| Formula | Space group | Case | Functional | Remark | Result |
|---|---|---|---|---|---|
| Ca₂Yb₃Co₃As₄Ir₃ | No. 6 | (101) slab | ML-RPBE | - | RPBE adsorption energy of O -0.82 eV |
| ordered Mg₀.₂₅Zn₀.₇₅Au | No. 123 | - | ML-DFT (r2SCAN) | - | plasma frequency 8.64 eV |
| amorphous Si77Ga23 oxide | - | - | ML-DFT (r2SCAN) | a learned potential made the glass | εs 4.74 |
| YLuO₃/KTaO₃ heterostructure, coherently strained to (001)-oriented GdScO₃ | - | - | an ML model of a dielectric-dependent hybrid + spin-orbit coupling | this method failed a lab check | electron barrier from YLuO₃ into KTaO₃ -3.05 eV |
| β-AlIn₀.₂₅Ga₀.₇₅O₃/β-Al₀.₂₅In₀.₂₅Ga₁.₅O₃ heterostructure, coherently strained to (010)-oriented β-Al₀.₂₅Ga₁.₇₅O₃ | - | - | an ML model of a dielectric-dependent hybrid + spin-orbit coupling | this method failed a lab check | hole barrier from β-AlIn₀.₂₅Ga₀.₇₅O₃ into β-Al₀.₂₅In₀.₂₅Ga₁.₅O₃ -0.10 eV |
| a-Nb₂O₅–Ta₂O₅–La₂O₃ (59 mol% Nb₂O₅, 33 mol% Ta₂O₅, 8 mol% La₂O₃) | - | - | ML-r2SCAN+rVV10 | a learned potential made the glass | Young's modulus of elasticity 72 GPa |
| amorphous Si63Al22Hf8W7 oxide | - | - | ML-r2SCAN with HSE06's shift | a learned potential made the glass; this method failed a lab check | predicted Eg (Tauc) 5.07 eV |
| Ta₃YSe₆ | No. 182 | (0001) slab | ML-DFT (r2SCAN) | - | E_vac − E_VBM 2.19 eV |